Estimated by a model fitted to DFT

polar orthorhombic HfO2, nearest-neighbor pair of a Mn interstitial and a F_i interstitial by ML-HSE06 => charge-conserving binding energy for F_i(-1) + Mn_i(0) → F_i–Mn_i(-1) 0.27 eV
wurtzite GaN (P63mc), one Ba atom in place of a host Ga atom next to Zn occupying one Ga site by ML-estimated HSE06 => pair binding energy for a Fermi level at mid-gap -0.19 eV
3C-SiC (F-43m), Be at a Si site paired with a Ge_Si substitution by estimated HSE06 => binding energy of the neutral pair -0.04 eV
θ-Al2O3, single Nb atom replacing Al with Hf on the Al sublattice as its nearest neighbour by ML-estimated HSE06 => neutral complex dissociation energy 0.92 eV
monoclinic Ga2O3, As_Ga substitution next to silicon at an oxygen site by ML-HSE06 => pair binding energy at total charge +7 -2.07 eV